Output of a DFT surrogate (not first-principles results)

| crystal | space group | functional | bulk modulus [GPa] |
|---|---|---|---|
| Be4PTe2I | I-42m | ML-r2SCAN+rVV10 | 61 |